Compound, Symmetry, Method, G [GPa]
As8Ga13P5, "I-4, #82", ML-r²SCAN, 51
TlBO3, R-3c, ML-r2SCAN+rVV10, 50
Na3OSb, "Cmc21, #36", ML-r2SCAN+rVV10, 15.3
MnRu5Ga4 intermetallic, "P4/mmm, #123", ML-r²SCAN, 108